{"compound": "MgSi8Cu2", "space_group": "Immm", "method": "ML-r²SCAN", "bulk modulus (K) [GPa]": 92}
{"compound": "Ba12Ni6Sn", "space_group": "Im-3, #204", "method": "ML-r²SCAN", "bulk modulus (K) [GPa]": 18}